* Sn₁₂Ag₅Y₂ in R3̄m, No. 166: ML-r2SCAN meta-GGA width of the energy range where the principal components of Re ε differ in sign 0.00 eV
* SnNi₅ in C2/m, No. 12: ML-r2SCAN meta-GGA width of the energy range where the principal components of Re ε differ in sign 0.00 eV
* Ag₄MgY₃ in P4/mmm, No. 123: ML-r2SCAN meta-GGA width of the energy range where the principal components of Re ε differ in sign 0.00 eV
* NiCoZnGe₂ in I4̄m2, No. 119: ML-r2SCAN meta-GGA width of the energy range where the principal components of Re ε differ in sign 0.00 eV
* GaAl₆Ru in P4/mmm, No. 123: ML-r2SCAN meta-GGA width of the energy range where the principal components of Re ε differ in sign 0.00 eV
* Sr2Rh4Al3 in Cmce: ML-r2SCAN meta-GGA width of the energy range where the principal components of Re ε differ in sign 0.00 eV
* GaPtLa in P6̄m2, No. 187: ML-r2SCAN meta-GGA width of the energy range where the principal components of Re ε differ in sign 0.00 eV
* Ga₄Ta₅ in P6₃/mcm, No. 193: ML-r2SCAN meta-GGA width of the energy range where the principal components of Re ε differ in sign 0.00 eV